# Properties predicted by machine learning for possibly hypothetical materials (not simulated directly)

ML-HSE06 gives the (100) surface plane of gadolinium tantalate in P2/c, No. 13 (from the bulk band edges) a valence band maximum below the vacuum level of 8.18 eV.
ML-r2SCAN predicts that a neutral vacant palladium site in Pd5 Pt12 Sr7 in P-43m, No. 215 (Pd-rich) has an E_f of 0.32 eV.